Machine-learning estimates for materials that may not exist (not simulated directly)

When Mg4VO5 (I4/mmm) is calculated with ML-DFT (r2SCAN) (remark: without LO-TO splitting), the highest Γ-point phonon frequency is 601 cm⁻¹.
When the (001) surface of BaLa4Ag5 (P4/mmm) is calculated with ML-RPBE, the RPBE adsorption energy of CO is -1.1 eV.
When neutral V_O in Nb4SrO8 (Cm, no. 8) (O-rich chemical potentials) is calculated with ML-DFT (r2SCAN), the ΔE_f is 5.6 eV.
When NaO3 (I4/mcm, no. 140) is calculated with ML-DFT (r2SCAN), the estimated VBM–CBM gap is 1.5 eV.
When BiOBr monolayer in contact with Ti2CCl2 is calculated with ML-r²SCAN+rVV10, the unrelaxed work of separation W_sep is 0.2 J m-2.
We ran ML-r²SCAN+rVV10 on Fm-3m MgS(100) on a P2_1/m ZrS3(001) substrate (remark: this method failed a lab check) and found that its work of separation per unit area is 0.3 J m-2.
We ran ML-DFT (r2SCAN) on the interchange of one Pd atom and one La atom in CuPd2La (P3, no. 143) (charge: 0) and found that its swap energy ΔE_swap for two nearby atoms is 2.6 eV.
We ran ML-DFT (r2SCAN) on the interchange of one Ru atom and one Bi atom in PbRu7BiCo7 (P6_3, no. 173) (charge: 0) and found that its swap energy ΔE_swap for two nearby atoms is 0.4 eV.
We ran ML-r²SCAN+rVV10 on amorphous Ga36Si33Se31 (remark: a learned potential made the glass) and found that its mass density (ρ) is 4.3 g/cc.
We ran ML-DFT (r2SCAN) on Ti9Zn2Co3Pd4 (I4mm) and found that its unscreened plasma frequency is 2.5 eV.
When the Sr0.5Pb0.5Hf0.25Sn0.75O3–PbGe0.5Ti0.5O3 heterointerface, (001) orientation, at the in-plane lattice constant of SrHfO3 is calculated with an ML model of a dielectric-dependent hybrid + spin-orbit coupling (remark: this method failed a lab check), the band offset VBM(Sr0.5Pb0.5Hf0.25Sn0.75O3) − VBM(PbTi0.5Ge0.5O3) is -0.4 eV.
We ran ML-DFT (r2SCAN) on amorphous Ge72Ti18Te6Hf4 oxide (remark: a learned potential made the glass) and found that its static k value is 8.
When Ag2SrGeSe4 (Pmn2_1, no. 31) is calculated with ML-r²SCAN+rVV10, the average LTC at 300 K excluding isotope scattering, from r2SCAN Boltzmann transport calculations is 0.4 W/m·K.
We ran ML-DFT (r2SCAN) on Sc2Hf (Cmcm, no. 63) and found that its estimated VBM–CBM gap is 0.0 eV.
When BiNbCa2O6 (R3, no. 146) is calculated with ML-hybrid DFT (HSE06), the ε_∞ is 4.4.
When P4/nmm LaCuOSe(102) contacted by I4_1md NbAs(001) is calculated with ML-r²SCAN+rVV10 with HSE06 band edges (remark: this method failed a lab check), the n-type barrier height is 1.2 eV.
We ran ML-r²SCAN with HSE06's shift on amorphous Si19.3Al11.9Na4.1P1.9O63 (remark: a learned potential made the glass; this method failed a lab check) and found that its estimated Tauc bandgap E_g is 6.6 eV.
When a TiAl2/AlGaN2(10-10) Schottky contact is calculated with ML-r²SCAN with HSE06 band edges (remark: this method failed a lab check), the n-type barrier height is 1.4 eV.
We ran ML-DFT (r2SCAN) on Ir2YSr3S9 (P-3m1, no. 164) and found that its heat of formation is -1.4 eV atom⁻¹.
When amorphous Si45Al38La17 oxide is calculated with ML-DFT (r2SCAN) (remark: a learned potential made the glass), the estimated energy gap including band tails is 4.3 eV.
We ran ML-rev-vdW-DF2 on Be2BaN2 (I4/mcm, no. 140) and found that its heat of formation is -1.1 eV atom⁻¹.
When Pd9Hf4Ca3Se22 (Pmma, no. 51) is calculated with ML-DFT (r2SCAN), the estimated VBM–CBM gap is 0.0 eV.
When FeCo3Si2 (Pm) is calculated with ML-DFT (r2SCAN), the shear modulus is 102 GPa.
When the AlPd5Ga (171) surface (Cmmm, no. 65) is calculated with ML-DFT (r2SCAN), the surface energy γ is 1.5 J m-2.